| Crystal | Method | Estimated band gap [eV] |
|---|---|---|
| B2 ThTe | ML-HSE06 | 0.00 |